Wherever a method is named below, the value is a machine-learned estimate of what it would give, not a calculation or measurement. Some random noise has been added.

For an extra Nb atom between lattice sites attached to the Ge2V cluster in Si (Fd-3m), surrogate HSE06 gives the sequential binding energy (energy with which the preformed neutral cluster holds one further neutral interstitial) as 2.94 eV.
Surrogate HSE06 pair binding energy (neutral charge states, negative if unbound) for interstitial Pt as a nearest neighbour of a single Mo interstitial in germanium: 1.20 eV.
In surrogate HSE06, the defect-defect binding energy associated with the nearest-neighbour configuration of Al occupying one Si site and a single Co atom replacing Si in silicon (remark: all defects neutral) is about 0.6 eV.
Modelling a defect pair in SiGe, ordered as zinc blende (the real alloy is random) with one P atom in place of a host Si atom next to Sc on the Si sublattice with surrogate HSE06, one finds that the binding energy (drop in energy from two distant neutral defects to one neutral pair) is 1.4 eV.
The surrogate HSE06 value of the total binding energy for the vacancy-centred Sn2BeV cluster in silicon (remark: all defects neutral) is about 3.5 eV.
For a vacancy with three Al on neighbouring lattice sites in silicon after capturing a single Nb interstitial, the interstitial trapping energy (energy before capture minus energy after, neutral charge states throughout) expected from surrogate HSE06 is 2.27 eV.
Surrogate HSE06 | SiGe with Pt substituting for Si sitting right next to substitutional Cu on the Ge site | association energy (energy released on pairing, with all species neutral) | about 0.9 eV
According to surrogate HSE06, the neutral complex binding energy for Pt on a host lattice site in the first coordination shell of substitutional Co in Ge equals about 0.16 eV.
This section concerns Pd on the Ge sublattice as a nearest neighbour of the F-on-Si substitution in SiGe, ordered as zinc blende (the real alloy is random), whose pair dissociation energy (energy needed to split the neutral pair into isolated neutral defects) in surrogate HSE06 is 1.9 eV.
The binding energy (separated minus paired, all defects neutral) for a complex of interstitial F and one C atom in an interstitial position at nearest-neighbour separation in Ge (Fd-3m), according to surrogate HSE06, is 1.7 eV.
Surrogate HSE06 puts the capture energy (drop in energy on adding one neutral interstitial to the neutral cluster) for an interstitial Co atom held at a dopant-vacancy complex of composition CV in germanium at 4.2 eV.
